Surrogate-model predictions

{"formula": "SiC", "case": "mobile interstitial As in the 0 charge state, 3C", "xc": "ML-predicted r2SCAN", "migration barrier [eV]": 1.73}